Estimates for ideal, clean interfaces

formula; functional; remark; work of separation [J/m²]
NbAs(001)/LaYO3(001); ML-predicted r2SCAN+rVV10; this method failed a lab check: work of separation; 2.6
LaPd3(111)/Al(110); ML-predicted r2SCAN+rVV10; -; 2.71
TiGa3(101)/K2Se3(110); ML-predicted r2SCAN+rVV10; this method failed a lab check: work of separation; 1.35
Pnma Nb2C(201) on C2/m NbSb2(10-1); ML-predicted r2SCAN+rVV10; -; 2.31